Estimates from a network trained on simulations for known or invented materials.

melt-quenched amorphous Zr27Se59Te14 | ML-r2SCAN+rVV10 (remark: a learned potential made the glass) | gravimetric density 5.1 g/cm³
melt-quenched amorphous 48SnO2–11.7Ga2O3–21.2WO3–19GeO2 (mol%) | ML-r2SCAN+rVV10 (remark: a learned potential made the glass) | gravimetric density 5.9 g/cm³
melt-quenched amorphous 78.7SnO2–14.9GeO2–6.4Al2O3 (mol%) | ML-r2SCAN+rVV10 (remark: a learned potential made the glass) | gravimetric density 6.0 g/cm³
melt-quenched amorphous 70.9In2O3–20.5ZnO–8.5WO3 (mol%) | ML-r2SCAN+rVV10 (remark: a learned potential made the glass) | gravimetric density 6.8 g/cm³
melt-quenched amorphous Hf0.65Al0.35O1.327N0.332 | ML-r2SCAN+rVV10 (remark: a learned potential made the glass) | gravimetric density 7.9 g/cm³
melt-quenched amorphous Si0.89B0.11O1.206N0.493 | ML-r2SCAN+rVV10 (remark: a learned potential made the glass) | gravimetric density 2.4 g/cm³
a-Cu80La20 | ML-r²SCAN (remark: a learned potential made the glass) | gravimetric density 7.8 g/cm³
melt-quenched amorphous 83.7ZrO2–16.3La2O3 (mol%) | ML-r2SCAN+rVV10 (remark: a learned potential made the glass) | gravimetric density 5.7 g/cm³
amorphous Ge24P13Se63 | ML-r2SCAN+rVV10 (remark: a learned potential made the glass) | gravimetric density 4.0 g/cm³
melt-quenched amorphous 83HfO2–10.5La2O3–6.4Ga2O3 (mol%) | ML-r2SCAN+rVV10 (remark: a learned potential made the glass) | gravimetric density 8.4 g/cm³
amorphous Ge24Ag22S54 | ML-r2SCAN+rVV10 (remark: a learned potential made the glass) | gravimetric density 4.4 g/cm³
melt-quenched amorphous 74Ta2O5–26Sc2O3 (mol%) | ML-r2SCAN+rVV10 (remark: a learned potential made the glass) | gravimetric density 7.0 g/cm³
a-Ni60W26Ti14 | ML-r²SCAN (remark: a learned potential made the glass) | gravimetric density 11.8 g/cm³
a-Co61B15Si11Y13 | ML-r²SCAN (remark: a learned potential made the glass) | gravimetric density 7.0 g/cm³
amorphous La55Ni27Si18 oxide | ML-r2SCAN+rVV10 (remark: a learned potential made the glass) | gravimetric density 5.6 g/cm³
melt-quenched amorphous 68.1HfO2–23.8TiO2–8.1La2O3 (mol%) | ML-r2SCAN+rVV10 (remark: a learned potential made the glass) | gravimetric density 7.8 g/cm³